ML-r²SCAN+rVV10 gives koettigite (Zn3(AsO4)2·8H2O) an effective mass (holes) of 7.6 m_e.

ML-r²SCAN+rVV10 predicts that C18H20NbP4O6S2 (space group P-1) has an estimated band gap Eg of 1.63 eV.

ML-r²SCAN with hybrid band edges gives the a-Zr0.6Al0.4O1.1N0.47–GaAs interface (remark: a learned potential made the glass; this method failed a lab check) a conduction band offset (barrier for electrons) of 1.21 eV.

ML-DFT-r2SCAN gives a crystalline RuV/a-Al2O3 stack (remark: a learned potential made the glass; this method failed a lab check) an effective work function of 4.37 eV.

ML-DFT-r2SCAN predicts that a W3Si/a-ZrO2 stack (remark: a learned potential made the glass) has an ideal work of separation with unrelaxed surfaces of 2.20 J/m^2.

ML-DFT-HSE06 predicts that Zr2Sc2Ba3As2O5 (space group I4/mmm) has an estimated band gap Eg of 0.00 eV.

ML-DFT-r2SCAN gives BiGdO2F2 (space group R3m) a shear modulus μ of 42.3 GPa.

ML-r²SCAN+rVV10 gives Fd-3m NdPt2(111) deposited on F-43m TiNiSn(110) (remark: this method failed a lab check) a work of separation of 3.11 J/m^2.

ML-r²SCAN+U+rVV10 gives the (2 1 0) facet of rubidium sodium tungsten fluoride (Rb2NaWF6) (space group Fm-3m) a surface energy per unit area of 0.66 J/m^2.

ML-r²SCAN+rVV10 gives a-Ge12B37Se51 (at.%) (remark: a learned potential made the glass) a modulus of elasticity in tension of 35.7 GPa.

ML-r²SCAN+rVV10 predicts that amorphous Si72La18Hf10 oxide (remark: a learned potential made the glass) has a formation energy of -3.19 eV per atom.

an ML model of an optimally tuned hybrid with spin-orbit coupling predicts that V2CaFr6O8Te (space group P-3m1) has an estimated band gap Eg of 3.63 eV.

ML-DFT-r2SCAN predicts that Ca2La2Sb2N (space group I4/mmm) has a compression modulus of 61 GPa.

ML-DFT-r2SCAN gives yttrium titanium oxide (Y7Ti8O24) (space group Cm) a shear modulus μ of 81 GPa.

ML-DFT-r2SCAN gives the InGaP2(001)/Ta2AlC interface an areal energy density of the interface of 0.38 J/m^2.

ML-HSE06 + spin-orbit coupling predicts that InGaAs (In content 25%)/Al0.75Ga0.25As0.5Sb0.5, coherently strained to (001)-oriented InP (remark: this method failed a lab check) has a valence-band edge of In0.25Ga0.75As above that of Al0.75Ga0.25As0.5Sb0.5 of 0.04 eV.